Learned estimates of DFT results

Calculations on PtCu4Nd in F-43m with ML-r²SCAN yield a stiffness coefficient c12 of 111 GPa. With ML-r²SCAN, we obtain for ScNiBaS3 in Cmcm a D(E_F) of 0.236 per eV per atom. With ML-r²SCAN, we obtain for MoAlSi in P3212 a lowest-energy plasmon of 20.8 eV. Calculations on Rh3W in P-6m2 with ML-r²SCAN yield a percentage of solar radiation absorbed by an opaque slab of 29.0 %. Calculations on YLaSr2O6 in P21/c with ML-r²SCAN yield an electron density-of-states effective mass of 4.4 m0. With ML-r²SCAN, we obtain for In2Ba(1 0 1) in Imma an average surface stress (f_xx + f_yy)/2 (positive in tension) of 0.76 N/m. Calculations on MgO2H2 (0001) on PdF4 (100) with ML-r²SCAN+rVV10 yield a dipole-induced potential shift at the interface of -4.12 eV. Calculations on Pb (111) on top of SrBi2Ta2O9 (100) with ML-r²SCAN+rVV10 with HSE06 band edges (remark: this method failed a lab check) yield a Schottky barrier height for holes of 3.31 eV.